Values estimated by a neural network for real and hypothetical materials (not simulated directly).

formula; symmetry; system; method; surface energy σ [J m-2]
MgCo₂S₄ (magnesium cobalt sulfide); Fd3̄m; (111) face; ML-DFT (r2SCAN); 1.23
NaBi2SbO6; R3; (01-15) surface; ML-r2SCAN+rVV10; 0.97
YZrCr₇(101̄4); R3̄m; -; ML-DFT (r2SCAN); 1.84
SrLa₃Cr₂Ru₂O₁₂(11̄2); P1; -; ML-DFT (r2SCAN); 1.46
AcHf₂Zr₆Si₂N₇(101̄1); P6₃/mmc; -; ML-DFT (r2SCAN); 1.77
Sc₆In₂N(022̄1); P3̄m1; -; ML-DFT (r2SCAN); 1.36
Zn4WN4Te; I-4; (100) surface; ML-DFT (r2SCAN); 0.97
BeGaAsTe(100); Pna2₁; -; ML-DFT (r2SCAN); 0.54